GdAuS2 (space group No. 11), Au_i defect by ML-r²SCAN+rVV10 with HSE06 band edges (remark: further charges may be stable) => transition level above valence band (+1/0) 1.8 eV
BeMn4Se5 (space group No. 139) by ML-r²SCAN, quasi-harmonic to first order => mean linear thermal expansion at 300 K by r2SCAN 16 10⁻⁶/K
BaSi2O5 (100) on a Si3Ge (110) [diamond structure (100)] substrate by ML-r²SCAN+rVV10 (remark: this method failed a lab check) => work of separation 0.6 J/m²
GaAsSb (12.5% Sb)/ZnSSe (18.75% Se) (substrate: GaAs(001)) by ML-HSE06+SOC (remark: this method failed a lab check) => hole barrier from the first layer into the second 1.4 eV
Cd0.6875Mg0.3125S/In0.5625Al0.4375As0.9375P0.0625 on In0.375Al0.625As(001) by ML-HSE06+SOC (remark: this method failed a lab check) => electron barrier from the first layer into the second 0.2 eV
ZnSe (110) on a BaSrTi2O6 (110) [perovskite (100)] substrate, coincidence cell 2 by ML-r²SCAN+rVV10 (remark: this method failed a lab check) => work of separation 0.6 J/m²
BL PbCGaH3O3 by ML-r²SCAN+rVV10 (remark: this method failed a lab check) => work of separation 0.32 J/m²
MgHgCd2S4 (space group No. 121), Fe_Mg defect by ML-DFT-HSE06 (remark: further charges may be stable) => transition level above valence band (+1/0) 1.0 eV
KLiSO4 (space group P31c) by ML-DFT-r2SCAN => shear modulus 18 GPa
Ba5Sn4Ge6B10O40 (space group No. 62) by ML-DFT-HSE06 => estimated band gap 5.4 eV
AgBiCu2F8 (space group No. 97) by ML-DFT-r2SCAN => hole mass 18 m_e
monolayer GeS on Ga(010) by ML-r²SCAN+rVV10 => unrelaxed work of separation 1.1 J/m²
ThTiS4 (100) (space group No. 88) by ML-DFT-r2SCAN => ionization energy 6.4 eV
amorphous Si79Sc13Mg8 oxynitride with 15% N by ML-DFT-r2SCAN (remark: a learned potential made the glass) => estimated gap with tail states 3.6 eV
Cu3In3SiSe8 (space group No. 81) by ML-r²SCAN+rVV10 => energy of formation -0.5 eV/atom
WAs12O20 (space group No. 82) by ML-HSEsol => estimated band gap 3.0 eV
Hf2Au deposited on SiGe (110) by ML-r²SCAN with HSE06 band edges (remark: this method failed a lab check) => electron barrier 0.5 eV
BaAu2Ga3 (space group No. 12) by ML-DFT-r2SCAN => bulk modulus 65 GPa
Cs2Ga3P3 (space group No. 216) by ML-r²SCAN and r²SCAN+rVV10 => static permittivity 15
La3AsS3 (space group P213), (100) surface by ML-DFT-r2SCAN => surface energy 0.8 J/m2
Mg5BTe3SeF2 (space group P-1) by ML-r²SCAN+rVV10 => mean electron mass 0.6 m_e
amorphous As24Si10Te55S11 by an ML model of a learned potential => density 4.8 g/cm³
TaB2 (0001)/Hf2N2S (0001), coincidence cell 2 by ML-r²SCAN+rVV10 with HSE06 band edges (remark: this method failed a lab check) => electron barrier -0.1 eV
Y5Mg2FeCu2Sn3 (space group No. 166) by ML-DFT-r2SCAN => shear modulus 39 GPa